Within ML-DFT (r2SCAN), the (041) surface of ZrTi2GeSi5 (Cmcm) is found to have an E_vac − E_F of 4.58 eV.